Estimates for ideal, clean interfaces

compound  functional  remark  result
W (110)/Y-terminated YB2 (0001) (aluminium diboride structure) interface  surrogate r²SCAN+rVV10  this method has passed no lab check, and failed one on pairs that react  work of interfacial separation per unit area 3.33 J/m^2
body-centered cubic W (111)/TiW (111) [bcc (111)] interface  surrogate r²SCAN+rVV10  -  interface separation energy 7.99 J/m^2
CaO (100)/MgMoO4 (010) interface  surrogate r²SCAN+rVV10  -  interface separation energy 0.48 J/m^2
HfH2 (112)/Ba3SnO (110) interface  surrogate r²SCAN+rVV10  -  interface separation energy 0.92 J/m^2